Surrogate-model predictions

With ML-predicted r2SCAN+rVV10, we obtain for a Ti(0001) (P6_3/mmc)/TaSb2(001) (C2/m) stack a work of separation of 3.92 J/m².
With ML-predicted r2SCAN+rVV10, we obtain for a Pt(100) (Fm-3m)/Ge2As2Te5(0001) (P-3m1) stack (remark: this method failed a lab check: work of separation) a work of separation of 2.18 J/m².